A fitted model's guesses (not first-principles results):

compound & space group & theory & remark & result \\
\hline
PtRe gate electrode on Al$_2$O$_3$, interfacial oxygen 7 nm⁻² & - & ML-DFT (r2SCAN) & a learned potential made the glass & unrelaxed W$_{sep}$ 1.76 J m⁻² \\
CdZnTe$_2$ (110) with a RhPb$_2$ overlayer & - & ML-DFT (r2SCAN) & - & γ$_{int}$ 0.43 J m⁻² \\
Pt$_2$VZn$_2$Ga(103) surface & P4/mmm & an ML model of the study of adsorption in HSE06 (starting from r²SCAN's structures) & - & E$_{ads}$(S) from HSE06 -1.95 eV \\
NaAg$_3$ZrSe$_4$ & P$\bar{4}$3m & ML-r²SCAN+rVV10 & - & estimated electronic band gap 1.66 eV \\
Ba$_2$SrGd$_2$O$_{11}$ & Ima2 & ML-hybrid DFT (HSE06) & - & estimated electronic band gap 4.49 eV \\
NaNbO3/SrZrO3 on Ba0.5Pb0.5ZrO3(001) & - & an ML model of a dielectric-dependent hybrid+SOC & this method failed a lab check & CBO (SrZrO$_3$ relative to NaNbO$_3$) 2.23 eV \\
Fe2H17C13BrN2O3 & P21 & ML-r²SCAN+rVV10 & - & estimated electronic band gap 2.33 eV \\
TiIr3 on AlN(0001) & - & ML-r²SCAN with HSE06 band edges & this method failed a lab check & electron injection barrier 3.18 eV \\